These calculated values have been blurred a little, so none is exact

{"compound": "ferroelectric orthorhombic HfO2", "system": "Al_Hf-N_O complex", "method": "approximate HSE06", "remark": "Al_Hf–N_O(+4) has rearranged away from the named sites", "+4/+3 level relative to the VBM [eV]": 0.6}